## Ru in Ni at 700 K
ML-r²SCAN results
free energy of segregation to grain boundaries: -0.23 eV

## amorphous SiO₂/HfO₂ stack with an oxide layer whose cations are 75% molybdenum and 25% sodium
ML-r²SCAN results
remark: a learned potential made the glass; this method failed a lab check; the HfO2 is largely crystalline
threshold shift: -0.757 V

## VPdLiO₄ [P1̄]
ML-r²SCAN+U results
bulk modulus: 60 GPa

## K2GeTeS2 [Imm2]
ML-r²SCAN+rVV10 results
shear modulus: 9.5 GPa

## RbLuBaTe3 [Cmcm]
ML-r²SCAN+rVV10 results
hole mass: 0.59 m_e

## film of rhombohedral Sr₂NBr(0001) on hexagonal BN(0001)
ML-r²SCAN+rVV10 results
remark: this method failed a lab check
work of separation: 0.16 J/m²

## Te₂Se [P6₃mc], Sn_Se, in the growth that favours it most
ML-r²SCAN+rVV10 with HSE06 band edges results
remark: further charges may be stable
formation energy with Fermi level in mid gap: 0.96 eV

## (010) AlZnSbSe surface [Pmn2₁]
ML-r²SCAN+rVV10 results
ionization potential: 5.03 eV